Estimated by a model fitted to DFT

β-silicon nitride, Be_Si-Lu_Si associate by ML-DFT-HSE06 -> binding energy (E_F at midgap, positive means attraction) -1.01 eV
cubic BAs in F-43m, Si on As's site next to Zn on B's site by estimated DFT-HSE06 -> binding energy (Si_As[−] + Zn_B[+] -> (Si_As–Zn_B)[0], positive means attraction) 0.86 eV
monoclinic gallium oxide, In_Ga-P_Ga associate by surrogate DFT-HSE06 -> binding energy (In_Ga[0] + P_Ga[0] -> (In_Ga–P_Ga)[0], positive means attraction) 0.14 eV
monoclinic zirconia in P2_1/c, Si_O-Na_i associate by ML-predicted DFT-HSE06 -> binding energy (Si_O[0] + Na_i[+] -> (Si_O–Na_i)[+], positive means attraction) 0.39 eV